{"formula": "SnGa6Ac4Te7", "sg": "I4/mmm", "xc": "ML-r2SCAN", "phonon-limited resistivity at 300 K [μΩ cm]": 66}